ML estimates for possibly hypothetical materials (not calculations)

[ML-r²SCAN+rVV10] non-crystalline 69B2O3-31La2O3 (mol%) (remark: a learned potential made the glass): mean coordination of the cations = 4.67
[ML-r²SCAN+rVV10] non-crystalline Si0.63Ba0.27Zr0.1O1.28N0.3 (remark: a learned potential made the glass): mean coordination of the cations = 5.15
[ML-r²SCAN+rVV10] non-crystalline 46Sc2O3-44Ta2O5-10P2O5 (mol%) (remark: a learned potential made the glass): mean coordination of the cations = 5.72
[ML-r²SCAN+rVV10] amorphous Si71Al24W5 oxide (remark: a learned potential made the glass): mean coordination of the cations = 4.08
[ML-r²SCAN+rVV10] amorphous C38Zr36Y26 oxide (remark: a learned potential made the glass): mean coordination of the cations = 5.57
[ML-r²SCAN+rVV10] non-crystalline Si0.33Ba0.26Al0.25La0.16O0.934N0.4 (remark: a learned potential made the glass): mean coordination of the cations = 5.26
[ML-r²SCAN+rVV10] amorphous S37In31Zn32 oxide (remark: a learned potential made the glass): mean coordination of the cations = 4.61
[ML-r²SCAN+rVV10] amorphous Ca64Zr36 oxynitride with 47% N (remark: a learned potential made the glass): mean coordination of the cations = 5.24
[ML-r²SCAN+rVV10] non-crystalline 52La2O3-48Nb2O5 (mol%) (remark: a learned potential made the glass): mean coordination of the cations = 6.58
[ML-r²SCAN+rVV10] non-crystalline 78.3SrO-15.9SnO2-5.8Ga2O3 (mol%) (remark: a learned potential made the glass): mean coordination of the cations = 5.59
[ML-r²SCAN+rVV10] non-crystalline Hf0.4Ta0.27Al0.2Si0.13O1.285N0.5 (remark: a learned potential made the glass): mean coordination of the cations = 5.35
[ML-r²SCAN+rVV10] amorphous Si42Al30Y28 oxide (remark: a learned potential made the glass): mean coordination of the cations = 4.82